Calculated results with some random noise added

According to approximate HSE06 hybrid DFT, migration of the B interstitial in monoclinic ZrO2 [P21/c] (charge state +3) has a migration barrier (along [0 0 1]) of 0.84 eV.